Surrogate-model predictions

Within surrogate HSE06 hybrid DFT, Ag on C's site next to N on C's site in 4H-SiC in P63mc is found to have a pairing energy for Ag_C (q = -3) + N_C (q = +1) ⇌ (Ag_C-N_C) (q = -2) (positive = bound) of 1.63 eV.

Within ML-predicted HSE06 hybrid DFT, the (Zn_In–K_i) defect complex in cubic indium(III) oxide is found to have a pairing energy for Zn_In (q = 0) + K_i (q = +1) ⇌ (Zn_In-K_i) (q = +1) (positive = bound) of 0.42 eV.

Within estimated HSE06 hybrid DFT, W on B's site next to interstitial Cr in h-BN in P63/mmc is found to have a pairing energy for W_B (q = +3) + Cr_i (q = +2) ⇌ (W_B-Cr_i) (q = +5) (positive = bound) of -2.77 eV.

Within estimated HSE06 hybrid DFT, the (Si_Be–Cr_i) defect complex in wurtzite beryllium oxide in P6_3mc is found to have a pairing energy for Si_Be (q = -2) + Cr_i (q = -1) ⇌ (Si_Be-Cr_i) (q = -3) (positive = bound) of 2.15 eV.

Within surrogate HSE06 hybrid DFT, the (Sc_Ga–Y_Ga) defect complex in alpha-gallium nitride is found to have a pairing energy for Sc_Ga (q = 0) + Y_Ga (q = 0) ⇌ (Sc_Ga-Y_Ga) (q = 0) (positive = bound) of 0 eV.

Within ML-HSE06 hybrid DFT, the (Al_Si–Re_Hf) defect complex in hafnium silicate in I4_1/amd is found to have a pairing energy for Al_Si (q = -1) + Re_Hf (q = +1) ⇌ (Al_Si-Re_Hf) (q = 0) (positive = bound) of 0.5 eV.

The (O_Ge–Fe_i) defect complex in diamond-cubic germanium was studied in ML-estimated HSE06 hybrid DFT, where its pairing energy for O_Ge (q = -1) + Fe_i (q = 0) ⇌ (O_Ge-Fe_i) (q = -1) (positive = bound) equals 1.41 eV.

Within ML-predicted HSE06 hybrid DFT, the (Al_Zn–Fe_Zn) defect complex in zincblende zinc selenide in F-43m is found to have a pairing energy for neutral pair from neutral constituents (positive = bound) of 0.12 eV.